Machine-learning estimates, not calculations

estimated HSE gives a defect pair of W at the In position and F at an interstitial site in monoclinic IGZO (InGaZnO4) (space group #10) (long-range-ordered alloy) a pair binding energy for W_In²⁺ + F_i⁻ -> (W_In-F_i)⁺ (> 0 is attractive) of 0.99 eV. ML-estimated HSE predicts that a defect pair of As at the N position and C at the N position in orthorhombic disilicon dinitride oxide (Si2N2O) (space group #36) has a pair binding energy for neutral pair from neutral constituents (> 0 is attractive) of 0.35 eV. ML-HSE gives a defect pair of Be at the Hf position and Ti at the Zr position in monoclinic ordered Hf0.5Zr0.5O2 (space group #7) (long-range-ordered alloy) a pair binding energy for Be_Hf⁰ + Ti_Zr⁰ -> (Be_Hf-Ti_Zr)⁰ (> 0 is attractive) of 0.43 eV. surrogate HSE predicts that a defect pair of Nb at the Ti position and Cu at an interstitial site in rutile titanium dioxide has a pair binding energy for Nb_Ti⁺ + Cu_i⁺ -> (Nb_Ti-Cu_i)²⁺ (> 0 is attractive) of 0.06 eV. estimated HSE predicts that a defect pair of P at the Si position and a Ge interstitial in zinc-blende Si0.5Ge0.5 (space group #216) (long-range-ordered alloy) has a pair binding energy for P_Si⁺ + Ge_i⁰ -> (P_Si-Ge_i)⁺ (> 0 is attractive) of 0.32 eV. estimated HSE predicts that a defect pair of Ta at the Zr position and Ta at the Zr position in monoclinic zirconia has a pair binding energy for Fermi level at the host's own trapped hole's level (> 0 is attractive) of -0.11 eV. ML-estimated HSE gives I on O's site next to Ti on Hf's site in monoclinic HfO2 (space group P21/c) a pair binding energy for Fermi level at the host's own trapped hole's level (> 0 is attractive) of 0.86 eV. ML-estimated HSE gives a defect pair of Ga at the Ca position and a F interstitial in cubic calcium fluoride (CaF2) (space group #225) a pair binding energy for Ga_Ca⁻ + F_i⁻ -> (Ga_Ca-F_i)²⁻ (> 0 is attractive) of -0.07 eV. estimated HSE predicts that Zn on Al's site next to interstitial N in wurtzite AlN (space group P63mc) has a pair binding energy for p-type limit, EF = Ev (> 0 is attractive) of 1.59 eV. ML-estimated HSE predicts that a defect pair of a substitutional Bi impurity and Mn at an interstitial site in cubic carbon (C) (space group #227) has a pair binding energy for n-type limit, EF = Ec (> 0 is attractive) of 1.67 eV. ML-estimated HSE predicts that a defect pair of a substitutional Mn impurity and Ni at an interstitial site in silicon-I has a pair binding energy for Mn_Si⁺ + Ni_i⁰ -> (Mn_Si-Ni_i)⁺ (> 0 is attractive) of 0.29 eV. estimated HSE gives a defect pair of Se at the C position and Co at an interstitial site in 4H-silicon carbide a pair binding energy for p-type limit, EF = Ev (> 0 is attractive) of -1.7 eV.